{"formula": "R-3m RbNdSe2(10-14) on Pn-3m Cu2O(110)", "xc": "ML-r2SCAN+rVV10 with HSE06 band edges", "remark": "4f levels left out", "valence offset (film less substrate) [eV]": -0.42}
{"formula": "cubic Mg₃NF₃(100)/hexagonal CuAlO₂(101̄0) heterojunction", "xc": "ML-r2SCAN+rVV10 with HSE06 band edges", "valence offset (film less substrate) [eV]": -0.82}